1. LaZrFe$_{8}$B$_{2}$ (#191): ML-DFT (r2SCAN) smallest principal value of unscreened ħω_p 2.67 eV
2. NaPtGa$_{2}$Al$_{4}$ (#123): ML-DFT (r2SCAN) smallest principal value of unscreened ħω_p 4.47 eV
3. Ti$_{2}$NbRh (#146): ML-DFT (r2SCAN) smallest principal value of unscreened ħω_p 2.99 eV
4. K$_{4}$Na$_{3}$Cl$_{10}$ (#139): ML-r2SCAN+rVV10 smallest principal value of unscreened ħω_p 0.10 eV
5. BaTa$_{8}$Nb$_{4}$V$_{6}$Fe$_{18}$ (#35): ML-DFT (r2SCAN) smallest principal value of unscreened ħω_p 1.69 eV
6. Mg6RhPd5 (Cmmm): ML-DFT (r2SCAN) smallest principal value of unscreened ħω_p 5.36 eV
7. Ti$_{3}$TaIn$_{2}$ (#123): ML-DFT (r2SCAN) smallest principal value of unscreened ħω_p 1.26 eV
8. La$_{3}$Rh$_{7}$Si$_{4}$ (#12): ML-DFT (r2SCAN) smallest principal value of unscreened ħω_p 2.08 eV
9. Mg$_{6}$NCu$_{5}$ (#65): ML-DFT (r2SCAN) smallest principal value of unscreened ħω_p 5.38 eV
10. CuGa$_{8}$ (#139): ML-DFT (r2SCAN) smallest principal value of unscreened ħω_p 9.38 eV
11. TaGaTeSe (R-3m): ML-DFT (r2SCAN) smallest principal value of unscreened ħω_p 1.06 eV
12. ScFeGa$_{2}$ (#62): ML-DFT (r2SCAN) smallest principal value of unscreened ħω_p 1.58 eV
13. Cr$_{2}$Rh$_{9}$Ag (#123): ML-DFT (r2SCAN) smallest principal value of unscreened ħω_p 4.30 eV
14. CaCu$_{4}$Ta$_{2}$ (#139): ML-DFT (r2SCAN) smallest principal value of unscreened ħω_p 3.19 eV
15. Ti$_{4}$AuGa (#124): ML-DFT (r2SCAN) smallest principal value of unscreened ħω_p 1.85 eV
16. RuNiPd$_{6}$ (#123): ML-DFT (r2SCAN) smallest principal value of unscreened ħω_p 4.01 eV
17. CaCoPd (Imma): ML-DFT (r2SCAN) smallest principal value of unscreened ħω_p 3.53 eV
18. Au2MnAl3 (P-4m2): ML-DFT (r2SCAN) smallest principal value of unscreened ħω_p 4.79 eV
19. Mg$_{3}$Sc$_{9}$Ga$_{3}$GeRu$_{12}$ (#156): ML-DFT (r2SCAN) smallest principal value of unscreened ħω_p 2.31 eV
20. Ga$_{2}$CrCo$_{3}$ (#166): ML-DFT (r2SCAN) smallest principal value of unscreened ħω_p 2.50 eV
21. MgCu$_{6}$Zn$_{6}$ (#71): ML-DFT (r2SCAN) smallest principal value of unscreened ħω_p 6.07 eV
22. Ru$_{2}$RhGe$_{3}$ (#19): ML-DFT (r2SCAN) smallest principal value of unscreened ħω_p 1.68 eV
23. CrGa$_{2}$Zn (#65): ML-DFT (r2SCAN) smallest principal value of unscreened ħω_p 3.60 eV
24. CaIn$_{6}$Cu (#123): ML-DFT (r2SCAN) smallest principal value of unscreened ħω_p 4.91 eV
25. Sc$_{2}$PtAs (#38): ML-DFT (r2SCAN) smallest principal value of unscreened ħω_p 1.95 eV
26. Ga$_{7}$Ir (#123): ML-DFT (r2SCAN) smallest principal value of unscreened ħω_p 6.28 eV
27. Mg$_{4}$Ir$_{15}$In (#123): ML-DFT (r2SCAN) smallest principal value of unscreened ħω_p 3.83 eV
28. Ba$_{4}$CaCuPd$_{3}$Pt (#38): ML-DFT (r2SCAN) smallest principal value of unscreened ħω_p 2.15 eV
29. ordered Hf$_{2}$Ge$_{0.5}$Sn$_{0.5}$S (#187): ML-DFT (r2SCAN) smallest principal value of unscreened ħω_p 2.58 eV
30. CaLa4Zn7Rh (P21/m): ML-DFT (r2SCAN) smallest principal value of unscreened ħω_p 2.05 eV
31. La$_{2}$Rh$_{4}$Ga$_{5}$ (#69): ML-DFT (r2SCAN) smallest principal value of unscreened ħω_p 2.48 eV
32. In$_{8}$AlSb$_{2}$ (#12): ML-DFT (r2SCAN) smallest principal value of unscreened ħω_p 4.97 eV